Machine-learning estimates, not calculations

formula, symmetry, system, method, result
polar orthorhombic HfO2, No. 29, "interstitial phosphorus diffusion, 1+ charge state", ML-predicted HSE, migration barrier 1.2 eV
4H-SiC, P63mc, P on Si's site next to interstitial Cu, ML-estimated HSE, "complex binding energy ((P_Si-Cu_i) (q = 0) formed from P_Si (q = +1) + Cu_i (q = -1), positive if bound) 0.84 eV"